Estimates, from a fitted model

Columns: ML-estimated thermal conductivity κ [W/m·K]; ML-estimated enthalpy of formation [eV/atom]
YNiP is 15.2 -1.3
EuPO3 is 3.61 -3.0
Al₀.₈Fe₀.₂N is 18.0 -1.3
Ca₀.₇₉Sr₀.₂₁F₂ is 4.24 -4.2
Tl₃AsO₃ is 0.77 -1.0
CuAg₂AuI₇ is 0.404 -0.23
CdGeN₂ is 21.0 -0.13
Lu₆Zn₃Cr₃MoO₂₄ is 2.04 -2.7
YbBe₂Sb₂ is 5.1 -0.45
TaIrSb is 6.7 -0.40
GeGa2 (space group Pbam) is 33.8 -0.03
GeO₀.₀₇Se₀.₉₃ (space group Pnma, no. 62) is 1.40 -0.32
CsKSe is 0.83 -1.3
BaIn₂GeS₆ (space group R3, no. 146) is 0.84 -1.1
Cs₉CdGeSb₃As₂ is 0.346 -0.55
O₈Sn₃Ge (space group Fm3̄m, no. 225) is 28.0 -2.0
Ge₄Ni₃Ti₃ is 2.98 -0.64
In1.67As0.33O0.3 is 4.16 -0.38
CsSrBi is 0.76 -0.8
K₂Sm₂Tl₃VS₈ is 0.60 -1.3
Sm₃Er₂Ag₉S₁₂ is 0.51 -1.2
TaMo₂Se₄ is 2.31 -0.72
ZrTePdS₆ is 3.45 -0.71
ErAsO₄ is 9.2 -2.7
Al₀.₀₅Ga₀.₉₅N is 48.3 -0.77
Y₃AlWO₉ (space group P6₃, no. 173) is 2.12 -3.4
NaPr(WO₄)₂ is 2.35 -2.7
CsBiTe₂ is 0.57 -0.63
ZnOAs₀.₀₀₂V₀.₀₃₈ is 16.8 -1.8
Si₀.₄Mn₀.₆ is 8.7 -0.38
Al2BaGeSe6 is 0.69 -1.2
Ba₃Zr₂Se₇ is 0.69 -1.9